- BaSrLaAlO5 [P63mc, #186]: ML-r2SCAN+rVV10 shear modulus G 55 GPa